Predictions of a model fitted to DFT for materials that may not exist (not simulated directly).

crystal & symmetry & case & functional & γ_surf [J/m²] \\
\hline
rhombohedral HgAu2Te & R-3m & (10-17) surface plane & ML-r2SCAN+rVV10 & 0.43 \\
trigonal Ca10Sc3Sn2Br14 & P-3m1 & (10-13) surface plane & ML-r2SCAN+D4 & 0.33 \\
orthorhombic ThMn2P2 & Pnma & (201) surface plane & ML-r2SCAN & 1.34 \\
tetragonal LaPtBN & P4/nmm & (201) surface plane & ML-r2SCAN & 1.14 \\
orthorhombic Mn4CrN4 & Immm & (011) surface plane & ML-PBEsol & 1.66 \\
Ca2Zn3Co & P63/mmc & (11-21) surface & ML-r2SCAN & 0.92 \\
orthorhombic Li2Te & P2_12_12_1 & (100) surface plane & ML-r2SCAN & 0.33 \\
tetragonal Zn10CuPd3Au5 & P4/mmm & (001) surface plane & ML-r2SCAN & 1.08 \\